Neural-network predictions for known or invented materials (not first-principles results).

rhombohedral CaPdF6 in R-3, V_F center / ML-r2SCAN with HSE06 band edges (remark: further charges may be stable) / (0/1-) CTL above the VBM: 4.2 eV
Li2MgGeTe4 in I-42m, Li vacancy / ML-r2SCAN+rVV10 with HSE06 band edges (remark: further charges may be stable) / (0/1-) CTL above the VBM: 0.3 eV
triclinic Li4WO5 in P-1, H_i center / ML-DD-RSH-CAM (remark: further charges may be stable) / (0/1-) CTL above the VBM: 5.9 eV
tetragonal AgMn2GaSe4 in I-42m, Li_Mn center / ML-DFT-HSE06 (remark: further charges may be stable) / (0/1-) CTL above the VBM: 0.2 eV
Cu2ZnSiS4 in I-42m, P on S's site / ML-DFT-HSE06 (remark: further charges may be stable) / (0/1-) CTL above the VBM: 0.9 eV
ilmenite-type CaSnO3, C_O center / ML-r2SCAN with HSE06 band edges (remark: further charges may be stable) / (0/1-) CTL above the VBM: 3.6 eV
trigonal Zn3Ag2MoC8N10 in P-3m1, Li_Zn center / ML-DFT-HSE06 (remark: further charges may be stable) / (0/1-) CTL above the VBM: 0.4 eV
Li8TiO6 in R-3, Li vacancy / ML-r2SCAN with HSE06 band edges (remark: further charges may be stable) / (0/1-) CTL above the VBM: 1.2 eV
cubic LiNbOsGe in F-43m, V_Ge center / ML-r2SCAN with HSE06 band edges (remark: further charges may be stable) / (0/1-) CTL above the VBM: 0.4 eV
Y2Hf2O5Se2 in I4/mmm, N on Se's site / ML-DFT-HSE06 (remark: further charges may be stable) / (0/1-) CTL above the VBM: 0.6 eV
tetragonal LuVO4 in I4_1/amd, Mg_Lu center / ML-r2SCAN with HSE06 band edges (remark: further charges may be stable) / (0/1-) CTL above the VBM: 0.9 eV
ZnSnP14 in Pnma, Ge on P's site / ML-r2SCAN with HSE06 band edges (remark: further charges may be stable) / (0/1-) CTL above the VBM: 0.5 eV